Machine-learning estimates for possibly hypothetical materials

Formula	Theory	Remark	n-type SBH [eV]
ErS/O-terminated diamond(001) Schottky junction	ML-r²SCAN with HSE06 band edges	this method failed a lab check; 4f levels left out	4.0
Mg/c-BN(001) Schottky junction	ML-r²SCAN with HSE06 band edges	this method failed a lab check	3.1
ScCu$_2$Ga/CdTe(001) Schottky junction	ML-r²SCAN with HSE06 band edges	this method failed a lab check	0.1
TiSe/6H-SiC(0001) Schottky junction	ML-r²SCAN with HSE06 band edges	this method failed a lab check	0.5
LaOs2 on β-Ga2O3(100)	ML-r²SCAN with HSE06 band edges	this method failed a lab check	0.1
ZrAl$_3$/AlGaN$_2$(000-1) Schottky junction	ML-r²SCAN with HSE06 band edges	this method failed a lab check	1.5
TaAl3 on Cd2SeTe(001)	ML-r²SCAN with HSE06 band edges	this method failed a lab check	-0.1
Pt5Ga3 on GaN(000-1)	ML-r²SCAN with HSE06 band edges	this method failed a lab check	1.3
Ba on α-Ga2O3(0001)	ML-r²SCAN with HSE06 band edges	this method failed a lab check	0.0
ZrPd$_3$/AlGaSb$_2$(001) Schottky junction	ML-r²SCAN with HSE06 band edges	this method failed a lab check	0.5
RuGa/AlSb(001) Schottky junction	ML-r²SCAN with HSE06 band edges	this method failed a lab check	1.1
VIr3 on diamond(110)	ML-r²SCAN with HSE06 band edges	this method failed a lab check	4.3
IrO$_2$/Ge(111) Schottky junction	ML-r²SCAN with HSE06 band edges	this method failed a lab check	0.5
Ni$_3$Ge/α-Ga$_2$O$_3$(11-20) Schottky junction	ML-r²SCAN with HSE06 band edges	this method failed a lab check	0.9
Ti$_2$N/Si(001) Schottky junction, with segregated Pt	ML-r²SCAN with HSE06 band edges	this method failed a lab check	0.5
Pt$_2$Ga$_3$/AlGaAs$_2$(110) Schottky junction	ML-r²SCAN with HSE06 band edges	this method failed a lab check	1.0